ML estimates for real and hypothetical materials (not simulated directly)

Formula & Symmetry & Functional & Remark & Result \\
\hline
orthorhombic AlNiSnGe & No. 65 & ML-r²SCAN & - & ρ(300 K) 15.1 μΩ cm \\
Cd$_3$Au deposited on HfO$_2$ & - & ML-r²SCAN & a learned potential made the glass; this method failed a lab check & effective metal work function 3.94 eV \\
Ti$_3$Se$_4$(11-20) covered by Al(100) & - & ML-r²SCAN+rVV10 & this method failed a lab check & ideal work of separation (W$_{sep}$) 0.89 J/m² \\
a-Ge$_{36}$Si$_{11}$Te$_{26}$Se$_{27}$ (at.%) & - & ML-r²SCAN+D3 & a learned potential made the glass & predicted gap without tail states 1.29 eV \\